Surrogate-model predictions

estimated r²SCAN+rVV10 predicts that a Hf(0001) coating on Ga2O3(11−20) (corundum type) (remark: this method failed a lab check: a work of adhesion's change between two substrates) has a work of separation of 4 J/m².

estimated r²SCAN+rVV10 gives a CuZn(110) coating on ruthenium diboride-type OsB2(110) (remark: this method has passed no lab check, and failed one on pairs that react) a work of separation of 3 J/m².

estimated r²SCAN+rVV10 predicts that P213 CoSi(110) on P63/mmc K3Bi(0001) (remark: this method failed a lab check: work of separation) has a work of separation of 0.9 J/m².

estimated r²SCAN+rVV10 predicts that the W5Si3(110) [I4/mcm]/Rb2Se(110) [Fm-3m] interface (remark: this method failed a lab check: work of separation) has a work of separation of 1 J/m².

estimated r²SCAN+rVV10 gives P21/m Ir4Si5(10-1) on P21/m MoTe2(001) a work of separation of 1.1 J/m².

estimated r²SCAN+rVV10 predicts that an Y(0001) coating on anti-anatase-type Mo2N(001) (remark: this method has passed no lab check, and failed one on pairs that react) has a work of separation of 3.2 J/m².

estimated r²SCAN+rVV10 gives the MgAu(111) [Pm-3m]/PtSn(10-11) [P6_3/mmc] interface a work of separation of 2.4 J/m².

estimated r²SCAN+rVV10 gives I41md NbP(001) on I4/mmm Ba2ZrO4(001) (remark: this method failed a lab check: work of separation) a work of separation of 1.2 J/m².